Learned estimates of DFT results for real and hypothetical materials.

[ML-r²SCAN] Nb5W4Pd [No. 123]: unscreened plasma frequency = 4.9 eV
[ML-r²SCAN] Ac5Si2O12 [No. 176]: unscreened plasma frequency = 0.5 eV
[ML-r²SCAN] Ag3In8Ga [No. 139]: unscreened plasma frequency = 6.9 eV
[ML-r²SCAN] TaRh4Zn5 [No. 12]: unscreened plasma frequency = 3.6 eV